This document contains no calculations or measurements, only machine-learned estimates of what each named method would give. Some random noise has been added.

Our ML-r²SCAN estimate of the work of separation (relaxed, with the impurity staying on whichever surface gives the lower energy) for rock salt-structured VN (110) covered first with 0.42 ML of chlorine and then with Ni (111) (remark: not checked against measurements) is 0.5 J/m².
The table lists the ML-r2SCAN+rVV10 relaxed film-substrate work of separation for Pb (001) bonded to X2 oxyorthosilicate-structured Y<sub>2</sub>SiO<sub>5</sub> (001) with chlorine at an areal density of 10.4 nm^-2 in between (remark: this method failed a lab check: a work of adhesion's change between two substrates) as about 1.1 J/m².
Estimated relaxed adhesion energy (work per area to split the interface, minimized over which surface keeps the impurity) for Pb (001)/Si-terminated A15-structured Mo<sub>3</sub>Si (110) with 1.2e15 atoms/cm² of carbon between film and substrate (remark: this method has passed no lab check, and failed one on pairs that react) (ML-r2SCAN+rVV10): 0.9 J/m².
The ML-r2SCAN+rVV10 result for the relaxed separation energy per unit area of Al (001) deposited over 4.2e14 sulfur atoms per square centimetre on Ti-terminated aluminium diboride-structured TiB<sub>2</sub> (0001) (remark: this method has passed no lab check, and failed one on pairs that react) is about 1.9 J/m².
Property: relaxed film-substrate work of separation; system: an interface holding chlorine at a coverage of 2/3 ML between In (101) and TaN-terminated ε-Fe2N-structured Ta<sub>2</sub>N (-12-11) (remark: not checked against measurements); ML-r²SCAN value: 0.2 J/m².
For the Cr (110)/matlockite-structured LaOBr (001) junction incorporating an amount of fluorine equivalent to 0.88 ML (remark: not checked against measurements), we find the ML-r²SCAN film-substrate work of separation (including relaxation, with the impurity remaining on the surface where it is more stable) to be about 0.1 J/m².
Q: What is the ML-r²SCAN work of separation (relaxed separated slabs minus the joined interface, per unit area, with the impurity on its preferred side) for the Al<sub>3</sub>Sc (111)-on-anti-CdI2-structured Ta<sub>2</sub>C (0001) interface carrying a sheet density of 2.8e14 oxygen atoms per cm² (remark: not checked against measurements)? A: 2.98 J/m².
When Sn (100) on C49-structured HfSi<sub>2</sub> (111) with hydrogen impurities at 1.1e15 cm⁻² trapped beneath the film (remark: not checked against measurements) is treated with ML-r²SCAN, the work of separation (relaxed separated slabs minus the joined interface, per unit area, with the impurity on its preferred side) is 0.3 J/m².
For the Pt (001)/lithium niobate-structured LiTaO<sub>3</sub> (10-10) junction incorporating sulfur at an areal density of 13.5 nm^-2 (remark: this method failed a lab check: a work of adhesion's change between two substrates), we find the ML-r2SCAN+rVV10 separation energy per unit area (after relaxation, impurity kept on the side that minimizes the energy) to be about 0.5 J/m².
For W (110) in contact with aluminium diboride-structured ScB<sub>2</sub> (10-11) across an interface containing 7.2e14 chromium atoms per square centimetre (remark: this method has passed no lab check, and failed one on pairs that react), the relaxed work of adhesion expected from ML-r2SCAN+rVV10 is 4.1 J/m².
Density functional theory with ML-r2SCAN+rVV10 puts the relaxed adhesion energy (work per area to split the interface, minimized over which surface keeps the impurity) for an interface holding hydrogen at a coverage of 0.86 ML between Cd (0001) and Al-terminated aluminium diboride-structured AlB<sub>2</sub> (0001) (remark: this method has passed no lab check, and failed one on pairs that react) at about 0.6 J/m².
